Properties predicted by machine learning for known or invented materials.

[ML-r2SCAN] Zn4Sb2Ga3 [C2/m, #12] (remark: probably metallic, and in good metals electrons carry most of the heat): minimum lattice thermal conductivity κ_min = 0.528 W/(m·K)
[ML-r2SCAN] Ta3Fe5B2 [P6_3/mmc, #194]: ω_p,min = 1.68 eV